Predictions of a model fitted to DFT for real and hypothetical materials (not calculations)

the OsP₂(101)/Co₂FeAl(110) interface was studied in ML-r²SCAN+rVV10 (remark: this method failed a lab check), where its work of separation equals 4.04 J/m². A Cl interstitial defect (Clᵢ) in ScAl₃O₆ [R3] was studied in an ML model of the study of a defect (r²SCAN, against HSE06's band edges) (remark: further charges may be stable), where its defect's formation energy in mid-gap, under the growth that favours it equals 8.42 eV. H6CNO6 [P-3m1] was studied in ML-r²SCAN+rVV10, where its mean electron effective mass equals 5.9 electron masses. Within ML-r²SCAN, the (100) face of Hf₂NbSb [P4/mmm] is found to have a work function of 3.66 eV. Within ML-HSE, a neutral O-site vacancy (V_O) in lithium metasilicate [Cmc2₁] (in the oxygen-rich limit) is found to have a formation energy of 5.94 eV. Within ML-r²SCAN, Cs2NaScF6 [P21/c] is found to have a shear modulus of 19.7 GPa. Within ML-r²SCAN on a learned potential's paths, migration of the Sr vacancy in Sr₂WO₄ [I4/mmm] (ion charge: 2, path: the easiest) is found to have a migration barrier of 1.49 eV. C2/m NbAs2(001) on Pmc21 ScAlN2(010) [wurtzite (10-10)] was studied in ML-r²SCAN+rVV10 with HSE06 band edges (remark: this method failed a lab check), where its electron barrier equals 1.68 eV. Within ML-r²SCAN+rVV10, the (001) face of CdSbS₂Cl [C2/m] is found to have a surface energy of 0.32 J/m². monolayer arsenene on AuIn2(111) was studied in ML-r²SCAN+rVV10 with HSE06 band edges (remark: this method failed a lab check), where its electron barrier equals 0.66 eV. Within ML-r²SCAN, a largely disordered PdW/a-ZrO₂ stack, with 7 interfacial O atoms per nm² (remark: a learned potential made the glass) is found to have a unrelaxed work of separation of 2.56 J/m². Within ML-r²SCAN+rVV10, the Sn₂S₃(001)/CuInO₂(011̄2) interface (remark: this method failed a lab check) is found to have a work of separation of 0.52 J/m². Hf₆ZrN₇ [R3̄] was studied in ML-r²SCAN, where its resistivity at 300 K equals 19.0 μΩ cm. Within ML-r²SCAN, paired Mg-on-Ga and Ga-on-Mg antisites in BaMgAgGa₂ [Imm2] (charge: 0) is found to have an energy to exchange two nearby atoms of 0.24 eV. Within ML-r²SCAN+rVV10 with HSE06 band edges, P63/mmc MoTe2(0001) on R-3c Ga2O3(0001) is found to have a valence offset (film less substrate) of 1.99 eV. Within ML-r²SCAN, the (001) face of ZrCuCd₂ [I4/mmm] is found to have a work function of 4.04 eV. LaDyGaCoO6 [P-1] was studied in ML-r²SCAN+rVV10, where its hole mass equals 4.5 m_e. GaAs/In0.4375Al0.4375Ga0.125As on GaSb(001) was studied in ML-HSE06+SOC (remark: this method failed a lab check), where its hole barrier from the first layer into the second equals 0.38 eV. Within ML-r²SCAN+rVV10, the hexagonal YSi₂(101̄1)/AgAlO₂(112̄0) interface (remark: this method failed a lab check) is found to have a work of separation of 1.69 J/m². Within an ML model of a dielectric-dependent hybrid+SOC, the KNbO₃/PbTiO₃ heterojunction grown on Sr₀.₅Ca₀.₅SnO₃(001) (remark: this method failed a lab check) is found to have a hole barrier from the first layer into the second of -0.98 eV. Within ML-HSE06+SOC, the InAs/InGaAs (68.75% In) heterojunction grown on InP(001) (remark: this method failed a lab check) is found to have a hole barrier from the first layer into the second of 0.10 eV. Within ML-r²SCAN+rVV10 with HSE06 band edges, Li incorporated on the Ag sublattice (Li_Ag) in Nd₃AgGeSe₇ [P6₃] (in the growth limit that most favours this defect) (remark: further charges may be stable) is found to have a formation energy with Fermi level in mid gap of 0.06 eV. Within ML-r²SCAN+rVV10, Y₂(C₃H₂O₆)₃·6H₂O [R32] is found to have an estimated band gap of 4.53 eV. Within ML-r²SCAN, quasi-harmonic to first order, Sb₁₂Se₁₅N₂ [R32] is found to have a mean linear thermal expansion at 300 K by r2SCAN of 17.3 10⁻⁶/K.